Zr2V3Ir (R-3m) by ML-PBEsol -> room-temperature resistivity 27.9 μΩ cm
Pd3B(001) with a Na3OCl(110) overlayer by ML-r²SCAN+rVV10 (remark: this method failed a lab check) -> interfacial work of separation 1.14 J/m2